Machine-learning estimates for possibly hypothetical materials (not simulated directly)

Calculations on the (0001) surface plane of rhombohedral Rb₂Mg₃H₈ in R3̄m with ML-r2SCAN yield an E_vac − E_VBM of 3.1 eV.
Calculations on the (110) surface plane of tetragonal CdTa₂O₆ (cadmium metatantalate) in P4₂/mnm with ML-r²SCAN+rVV10 yield an E_vac − E_VBM of 7.6 eV.